Crystal & Symmetry & Theory & Elastic constant (C66) [GPa] \\
\hline
N₁₀H₉ClO₂ & P1̄ & ML-r2SCAN+rVV10 & 9.9 \\
Sr₂NiPdIn₄ & Amm2 & ML-r²SCAN & 50.1 \\